Estimated by a model fitted to DFT

YSF(0001)/YF3(101) / ML-estimated r²SCAN+rVV10 / ideal work of separation: 1.07 J m⁻²
IrGe(001)/CsPbF3(100) / ML-estimated r²SCAN+rVV10 (remark: this method failed a lab check: work of separation) / ideal work of separation: 0.7 J m⁻²
NbTe2(20-1)/Ta2C(0001) / ML-estimated r²SCAN+rVV10 / ideal work of separation: 1.97 J m⁻²
YB2(11-20)/PaIr3(110) / ML-estimated r²SCAN+rVV10 / ideal work of separation: 5.25 J m⁻²
Ccce AuSn4(010) on R-3m LiRhO2(10-14) / ML-estimated r²SCAN+rVV10 (remark: this method failed a lab check: work of separation) / ideal work of separation: 1.39 J m⁻²
RhSi(100)/CuS(0001) / ML-estimated r²SCAN+rVV10 / ideal work of separation: 1.64 J m⁻²
BiTi8O7(010)/RuB2(001) / ML-estimated r²SCAN+rVV10 / ideal work of separation: 2.92 J m⁻²
Pm-3n Nb3Au(100) on Fd-3m YNi2(100) / ML-estimated r²SCAN+rVV10 / ideal work of separation: 4.2 J m⁻²
Au(111)/FeSn(20-21) / ML-estimated r²SCAN+rVV10 / ideal work of separation: 2.24 J m⁻²
Ba5Sb4(100)/BaCl2(100) / ML-estimated r²SCAN+rVV10 / ideal work of separation: 0.79 J m⁻²
FeNi(101)/Cu3Ge(100) / ML-estimated r²SCAN+rVV10 / ideal work of separation: 3.68 J m⁻²
PdCu3(100)/YPd3(100) / ML-estimated r²SCAN+rVV10 / ideal work of separation: 3.55 J m⁻²
Pm-3m MgAg(100) on Pm-3m PdCu3(100) / ML-estimated r²SCAN+rVV10 / ideal work of separation: 2.74 J m⁻²
CrB4(001)/PdF4(010) / ML-estimated r²SCAN+rVV10 (remark: this method failed a lab check: work of separation) / ideal work of separation: 5.62 J m⁻²
TaN(10-11) [P-6m2]/SiTe2(0001) / ML-estimated r²SCAN+rVV10 / ideal work of separation: 2.8 J m⁻²
YGe3(010)/CrB(010) / ML-estimated r²SCAN+rVV10 / ideal work of separation: 4.11 J m⁻²